- crystalline NbRu on an a-SiO2 substrate: ML-DFT-r2SCAN (remark: a learned potential made the glass; this method failed a lab check) effective work function 4.17 eV
- largely disordered TlSb on an a-HfSiO4 substrate: ML-DFT-r2SCAN (remark: a learned potential made the glass; this method failed a lab check) effective work function 4.25 eV
- crystalline Hf3NiN4 on an a-Al2O3 substrate, with 7 interfacial O atoms per nm²: ML-DFT-r2SCAN (remark: a learned potential made the glass; this method failed a lab check) effective work function 5.01 eV
- largely disordered GaZr on amorphous HfO2 with 4.5 O/nm² between them: ML-DFT-r2SCAN (remark: a learned potential made the glass; this method failed a lab check) effective work function 3.79 eV
- crystalline Mo3VC4 on an a-Al2O3 substrate, with 7 interfacial O atoms per nm²: ML-DFT-r2SCAN (remark: a learned potential made the glass; this method failed a lab check) effective work function 4.93 eV
- Os3Ir on an a-Al2O3 substrate: ML-DFT-r2SCAN (remark: a learned potential made the glass; this method failed a lab check) effective work function 4.70 eV
- crystalline Ca on an a-Al2O3 substrate: ML-DFT-r2SCAN (remark: a learned potential made the glass; this method failed a lab check) effective work function 3.17 eV
- crystalline NbW on amorphous HfO2 with 7 O/nm² between them: ML-DFT-r2SCAN (remark: a learned potential made the glass; this method failed a lab check) effective work function 4.26 eV